Rough figures, taken from calculations and perturbed at random.

Within approximate HSE06 + SOC, the valence-band edge of the first layer above that of the second layer for Cd0.0625Mg0.9375S/ZnSe on ZnSe(110) comes to -1.3 eV.
Going by approximate dielectric-dependent hybrid + SOC, the valence-band edge of the first layer above that of the second layer for β-Ga2O3/β-AlIn0.25Ga0.75O3 on β-AlGaO3(−201) (remark: this method failed a lab check: barrier for holes) should be 0.2 eV.
Using approximate HSE06 + SOC, we find that the valence-band edge of the first layer above that of the second layer for a Ga₀.₃₇₅Al₀.₆₂₅As/Al₀.₆₈₇₅In₀.₃₁₂₅P heterostructure on a (001) Al₀.₆₂₅Ga₀.₃₇₅As substrate is about 0.35 eV.
Note on a Ga₀.₉₃₇₅In₀.₀₆₂₅Sb/Ga₀.₈₇₅Al₀.₁₂₅Sb heterostructure on a (001) In₀.₀₆₂₅Ga₀.₉₃₇₅Sb substrate: valence-band edge of the first layer above that of the second layer with approximate HSE06 + SOC is 0.03 eV.
Evaluating the valence-band edge of the first layer above that of the second layer for a BiY₀.₇₅In₀.₂₅O₃/Pb₀.₅Sr₀.₅ZrO₃ heterostructure on a (001) Sr₀.₅Pb₀.₅ZrO₃ substrate with approximate dielectric-dependent hybrid + SOC gives about 0.01 eV.
The approximate HSE06 + SOC prediction for the valence-band edge of the first layer above that of the second layer of an Al₀.₇₅In₀.₂₅Sb/GaSb heterostructure on a (001) Al₀.₇₅Ga₀.₂₅Sb substrate is about -0.22 eV.
The approximate HSE06 + SOC prediction for the valence-band edge of the first layer above that of the second layer of an In₀.₈₁₂₅Ga₀.₁₈₇₅As₀.₄₃₇₅P₀.₅₆₂₅/InP heterostructure on a (001) InP substrate is 0.1 eV.
For the valence-band edge of the first layer above that of the second layer of AlAs0.9375P0.0625/In0.1875Al0.5Ga0.3125P on GaAs(110), approximate HSE06 + SOC yields 0.04 eV.
With the approximate HSE06 + SOC functional, the valence-band edge of the first layer above that of the second layer for Si0.28125Ge0.65625Sn0.0625/Si0.5625Ge0.4375 on Ge(001) works out to about 0.11 eV.
The approximate HSE06 + SOC data give the valence-band edge of the first layer above that of the second layer for a Ge/Sn₀.₀₆₂₅Si₀.₉₃₇₅ heterostructure on a (110) Si substrate as about 0.82 eV.
Checked the approximate HSE06 + SOC valence-band edge of the first layer above that of the second layer for a Ge₀.₀₉₃₇₅Si₀.₉₀₆₂₅/Ge₀.₈₇₅Si₀.₁₂₅ heterostructure on a (110) Si substrate and got about -0.71 eV.
In approximate HSE06 + SOC, the valence-band edge of the first layer above that of the second layer associated with In0.5Al0.5P/GaAs0.9375P0.0625 on GaAs(001) is about -0.7 eV.
Modelling In0.875Ga0.125As/In0.8125Al0.1875P on InP(110) with approximate HSE06 + SOC, one finds that the valence-band edge of the first layer above that of the second layer is about 0.6 eV.
